ML estimates for known or invented materials:

Calculations on the K2Se3(110)/BaMg2As2(0001) interface with ML-r2SCAN+rVV10 with HSE06 band edges yield a VBM of K2Se3 relative to BaMg2As2 of -0.81 eV.

Calculations on the cubic GeTe(100)/ScPO4(100) interface with ML-r2SCAN+rVV10 with HSE06 band edges yield a VBM of GeTe relative to ScPO4 of 4.62 eV.

Calculations on Ima2 Ca2Al2O5(010) on P63/mmc MoSe2(0001), fit 2 with ML-r2SCAN+rVV10 with HSE06 band edges yield a VBM of Ca2Al2O5 relative to MoSe2 of -1.71 eV.

With ML-r2SCAN+rVV10 with HSE06 band edges, we obtain for I-4 BAsO4(100) on R-3m Al4C3(0001) a VBM of BAsO4 relative to Al4C3 of -5.62 eV.

With ML-r2SCAN+rVV10 with HSE06 band edges, we obtain for the KCl(100)/Ba5Ta4O15(0001) interface a VBM of KCl relative to Ba5Ta4O15 of -0.62 eV.

With ML-r2SCAN+rVV10 with HSE06 band edges, we obtain for the KrF2(101)/MgWO4(010) interface a VBM of KrF2 relative to MgWO4 of -1.64 eV.

With ML-r2SCAN+rVV10 with HSE06 band edges, we obtain for Fm-3m CaF2(111) on P-3m1 MgO2H2(0001) a VBM of CaF2 relative to MgO2H2 of -3.28 eV.

Calculations on the MgWO4(010)/Cu2ZnGeSe4(101) interface with ML-r2SCAN+rVV10 with HSE06 band edges yield a VBM of MgWO4 relative to Cu2ZnGeSe4 of -2.77 eV.

Calculations on Fm-3m SrSe(100) on Fd-3m Ge(100) with ML-r2SCAN+rVV10 with HSE06 band edges yield a VBM of SrSe relative to Ge of -2.00 eV.

With ML-r2SCAN+rVV10 with HSE06 band edges, we obtain for the Bi2MgO6(110)/hexagonal MoS2(0001) interface a VBM of Bi2MgO6 relative to MoS2 of -1.54 eV.

With ML-r2SCAN+rVV10 with HSE06 band edges, we obtain for the TiNb3O6(11-20)/MoSe2(0001) interface a VBM of TiNb3O6 relative to MoSe2 of -0.06 eV.

Calculations on the HfS2(0001)/cubic GeTe(111) interface with ML-r2SCAN+rVV10 with HSE06 band edges yield a VBM of HfS2 relative to GeTe of -1.76 eV.

With ML-r2SCAN+rVV10 with HSE06 band edges, we obtain for the Ba3W2O9(11-20)/TiO2(100) (P42/mnm) interface, fit 2 a VBM of Ba3W2O9 relative to TiO2 of 0.77 eV.

With ML-r2SCAN+rVV10 with HSE06 band edges, we obtain for the ZnTe(110)/rhombohedral Al2O3(0001) interface, fit 2 a VBM of ZnTe relative to Al2O3 of 2.53 eV.

With ML-r2SCAN+rVV10 with HSE06 band edges, we obtain for the ZnSe(110)/SnS2(0001) interface a VBM of ZnSe relative to SnS2 of 1.16 eV.

With ML-r2SCAN+rVV10 with HSE06 band edges, we obtain for the PbS(110)/BeAl2O4(101) interface a VBM of PbS relative to BeAl2O4 of 3.35 eV.

Calculations on the tetragonal GeO2(110)/LiTaO3(11-20) interface with ML-r2SCAN+rVV10 with HSE06 band edges yield a VBM of GeO2 relative to LiTaO3 of 0.69 eV.

With ML-r2SCAN+rVV10 with HSE06 band edges, we obtain for the cubic ZnS(110)/GaAs(111)B interface a VBM of ZnS relative to GaAs of -1.39 eV.

With ML-r2SCAN+rVV10 with HSE06 band edges, we obtain for the SnO(001)/RbErS2(0001) interface (remark: 4f levels left out) a VBM of SnO relative to RbErS2 of -0.25 eV.

With ML-r2SCAN+rVV10 with HSE06 band edges, we obtain for the La2Zr2O7(110)/c-BN(100) interface a VBM of La2Zr2O7 relative to BN of -1.92 eV.

Calculations on the cubic GaN(100)/MgB7(011) interface with ML-r2SCAN+rVV10 with HSE06 band edges yield a VBM of GaN relative to MgB7 of -1.23 eV.

Calculations on the InGaSb2(100) [zincblende (110)]/PtAs2(110) interface, fit 2 with ML-r2SCAN+rVV10 with HSE06 band edges yield a VBM of InGaSb2 relative to PtAs2 of 0.28 eV.

Calculations on the ZnTe(100)/In6WO12(0001) interface with ML-r2SCAN+rVV10 with HSE06 band edges yield a VBM of ZnTe relative to In6WO12 of 3.22 eV.

Calculations on the MgO(100)/Te4O9(0001) interface with ML-r2SCAN+rVV10 with HSE06 band edges yield a VBM of MgO relative to Te4O9 of 1.12 eV.

Calculations on C2/c Lu2SiO5(20-1) on Cmce KO(111) with ML-r2SCAN+rVV10 with HSE06 band edges yield a VBM of Lu2SiO5 relative to KO of -2.04 eV.

With ML-r2SCAN+rVV10 with HSE06 band edges, we obtain for the GeAsSe(001)/monoclinic Ga2O3(100) interface a VBM of GeAsSe relative to Ga2O3 of 1.71 eV.

Calculations on Pnma GeSe(001) on Cmce BaSiN2(010) with ML-r2SCAN+rVV10 with HSE06 band edges yield a VBM of GeSe relative to BaSiN2 of -0.61 eV.

Calculations on the MgCl2(0001)/Cu3TaSe4(100) interface with ML-r2SCAN+rVV10 with HSE06 band edges yield a VBM of MgCl2 relative to Cu3TaSe4 of -4.22 eV.

With ML-r2SCAN+rVV10 with HSE06 band edges, we obtain for the Lu2O3(110)/MgF2(110) interface a VBM of Lu2O3 relative to MgF2 of 3.69 eV.

With ML-r2SCAN+rVV10 with HSE06 band edges, we obtain for the Cu2MgSiS4(010)/ZnO(10-10) interface a VBM of Cu2MgSiS4 relative to ZnO of 1.30 eV.

Calculations on the ZnO(11-20)/4H SiC(11-20) interface with ML-r2SCAN+rVV10 with HSE06 band edges yield a VBM of ZnO relative to SiC of -1.68 eV.

With ML-r2SCAN+rVV10 with HSE06 band edges, we obtain for the SmSF(001)/hexagonal CdSe(0001)A interface (remark: 4f levels left out) a VBM of SmSF relative to CdSe of -1.09 eV.